Machine-learning estimates for materials that may not exist:

crystal; space group; functional; Debye temperature of the mean phonon frequency [K]
Cr₄GaCoS₈; F4̄3m, cubic; ML-r2SCAN; 476